Estimates from a network trained on simulations for known or invented materials (not simulated directly).

| Crystal | Theory | Unrelaxed work of separation [J/m²] |
|---|---|---|
| monolayer MoTe2 on Cu3Au(111) | ML-r²SCAN+rVV10 | 0.89 |
| Ta2Se/monolayer ZrNCl junction | ML-r²SCAN+rVV10 | 0.31 |
| TiS2/monolayer GeSe junction | ML-r²SCAN+rVV10 | 0.38 |
| Pt(100)/monolayer Bi2Te3 junction | ML-r²SCAN+rVV10 | 2.55 |
| monolayer α-In2Se3 (octahedral In down) on Pd(110) | ML-r²SCAN+rVV10 | 1.82 |
| NbC(100)/monolayer ZrS2 junction | ML-r²SCAN+rVV10 | 1.06 |
| PdTe2/monolayer Bi2Te3 junction | ML-r²SCAN+rVV10 | 0.30 |
| monolayer Bi2Se3 on Pb(100) | ML-r²SCAN+rVV10 | 0.41 |
| TiTe2/monolayer PdS2 junction | ML-r²SCAN+rVV10 | 0.27 |
| monolayer Bi2Te3 on Pb(111) | ML-r²SCAN+rVV10 | 0.43 |
| Ga(010)/monolayer MoSSe (S side down) junction | ML-r²SCAN+rVV10 | 0.52 |
| Bi(0001)/monolayer HfS2 junction | ML-r²SCAN+rVV10 | 0.29 |